Estimated by a model fitted to DFT

Crystal, Theory, Remark, Result
tetragonal Nb4N5(100) grown on orthorhombic Nb2B3(010), ML-r²SCAN+rVV10, -, separation work 3 J m⁻²
P63/mmc CrSb(0001) on P63/mcm Ti5Si3(0001), ML-r²SCAN+rVV10, -, separation work 3.1 J m⁻²
cubic VN(100) grown on hexagonal TaSi2(10-10), ML-r²SCAN+rVV10, -, separation work 2.3 J m⁻²
MAX-phase Zr2InN(0001) grown on trigonal Pr2O3(0001), ML-r²SCAN+rVV10, this method failed a lab check: work of separation, separation work 2 J m⁻²
Cmmm CdUO4(010) on I-42d SiO2(001), ML-r²SCAN+rVV10, -, separation work 1.9 J m⁻²
hexagonal TiSe(10-10) grown on orthorhombic Hf3AlN(010), ML-r²SCAN+rVV10, -, separation work 2.4 J m⁻²
fcc Pd(110) grown on tetragonal SnO2(101), ML-r²SCAN+rVV10, this method failed a lab check: work of separation, separation work 2 J m⁻²
cubic CoSi2(110) grown on hexagonal Tb(10-10), ML-r²SCAN+rVV10, -, separation work 3.5 J m⁻²
cubic VH2(110) grown on cubic Ni3Ge(110), ML-r²SCAN+rVV10, -, separation work 3.6 J m⁻²
cubic VN(100) grown on cubic BaZrO3(110), ML-r²SCAN+rVV10, this method failed a lab check: work of separation, separation work 1.1 J m⁻²
L10 NbIr(101) grown on hexagonal ScTe(10-10), ML-r²SCAN+rVV10, -, separation work 1.7 J m⁻²
L12 CuAu3(111) grown on trigonal Ti2O(01-11), ML-r²SCAN+rVV10, -, separation work 3 J m⁻²
tetragonal Cu2ZnSiTe4(110) grown on tetragonal CdSnP2(110), ML-r²SCAN+rVV10, -, separation work 0.9 J m⁻²
rhombohedral RbErS2(10-11) grown on fluorite-type RaF2(111), ML-r²SCAN+rVV10, -, separation work 0.7 J m⁻²
Re(0001)/NaTaO3(010) interface, ML-r²SCAN+rVV10, this method failed a lab check: a work of adhesion's change between two substrates, ideal work of separation (W_sep) 0.7 J m⁻²
P-3m1 TiS2(0001) on P42/nmc ZrO2(101), ML-r²SCAN+rVV10, -, separation work 0.3 J m⁻²
hexagonal ScB2(0001) grown on cubic BP(111)B, ML-r²SCAN+rVV10, this method failed a lab check: work of separation, separation work 3.7 J m⁻²
Cmce KO(010) on C2/m HgCdO2(100), ML-r²SCAN+rVV10, -, separation work 0.7 J m⁻²
Im-3m Cr(100) on Fm-3m Au(110), ML-r²SCAN+rVV10, -, separation work 3.6 J m⁻²
tetragonal VNi3(001) grown on hexagonal Pd2Ge(10-10), ML-r²SCAN+rVV10, -, separation work 4.2 J m⁻²
P6/mmm FeSn(0001) on Fm-3m LuS(100), ML-r²SCAN+rVV10, -, separation work 1.8 J m⁻²
cubic TmAu(111) grown on hexagonal BN(0001), ML-r²SCAN+rVV10, this method failed a lab check: work of separation, separation work 0.6 J m⁻²
orthorhombic NiSi(001) grown on rhombohedral IrF3(01-12), ML-r²SCAN+rVV10, this method failed a lab check: work of separation, separation work 2.5 J m⁻²
hexagonal PtSb(10-11) grown on CsCl-type ThTe(110), ML-r²SCAN+rVV10, -, separation work 2.4 J m⁻²